Estimated by a model fitted to DFT

- monoclinic HfO2 [P21/c], nearest-neighbour configuration of an extra H atom between lattice sites and an interstitial Cu atom: estimated HSE06 binding energy (positive if they attract) (Cu_i(+1) + H_i(+1) → Cu_i–H_i(+2)) 0.02 eV
- monoclinic ZrO2 [P21/c], Li on Zr's site next to interstitial Li: surrogate HSE06 defect-pair binding energy for Li_Zr(0) + Li_i(+1) → Li_Zr–Li_i(+1) 0.87 eV
- α-Al2O3 [R-3c], interstitial Cl immediately neighbouring one Ga atom in place of a host Al atom: ML-predicted HSE06 binding energy (positive if they attract) (Ga_Al(0) + Cl_i(+2) → Ga_Al–Cl_i(+2)) 0.24 eV
- tetragonal rutile SnO2, Ag_Sn-Mg_Sn pair: ML-estimated HSE06 energy released by the reaction Ag_Sn(-1) + Mg_Sn(-2) → Ag_Sn–Mg_Sn(-3) 0 eV
- germanium, substitutional Zn on the Ge site as a nearest neighbour of C at an interstitial site: surrogate HSE06 charge-neutral pair binding energy 1.55 eV
- Hf0.5Zr0.5O2 in hafnia's polar orthorhombic form, with Hf and Zr in alternate (001) planes, Ag_Zr-Al_Hf pair: ML-estimated HSE06 complex binding energy for total charge 0 1.27 eV
- diamond cubic Si [Fd-3m], Cr atom at an interstitial site beside a Co atom at an interstitial site: estimated HSE06 energy released by the reaction Co_i(0) + Cr_i(+1) → Co_i–Cr_i(+1) 0.58 eV
- bixbyite Y2O3, nearest-neighbour configuration of Na substituting for Y and Y substituting for O: ML-predicted HSE06 neutral-state association energy 7.25 eV
- zinc-blende GaP [F-43m], 1NN complex of one Zn atom in place of a host Ga atom with Cl on the P sublattice: estimated HSE06 binding energy at E_F = the valence band's top 1.17 eV
- β-Ga2O3, complex of a C_i interstitial and a Li atom at an interstitial site: ML-estimated HSE06 energy lowering upon pairing, C_i(+1) + Li_i(+1) → C_i–Li_i(+2) -0.24 eV
- zinc-blende GaSb, Ge_Ga-Ta_Ga pair: estimated HSE06 defect-pair binding energy for Ge_Ga(+1) + Ta_Ga(0) → Ge_Ga–Ta_Ga(+1) 0.03 eV
- 4H-SiC [P63mc, #186], complex of a substitutional vanadium impurity at the Si site and a substitutional Be impurity at the Si site: ML-hybrid DFT (HSE06) binding energy E_b (neutral defects, energy released on pairing) 1.45 eV